Rough figures, taken from calculations and perturbed at random

Q: What does approximate hybrid DFT (HSE06) give for a P-for-Si substitution next to a C-for-N substitution in β-Si3N4?
A: The E_bind (positive if bound) for (C_N-P_Si)[0] formed from C_N[-1] + P_Si[+1] is 1.16 eV.

Q: What does approximate hybrid DFT (HSE06) give for a Sc-for-Hf substitution next to a La-for-Hf substitution in ferroelectric orthorhombic HfO2 (remark: the host may rearrange around La_Hf–Sc_Hf(+2); the host may rearrange around La_Hf–Sc_Hf(+1))?
A: The trap depth Ec − Et (+2/+1) is 5.46 eV.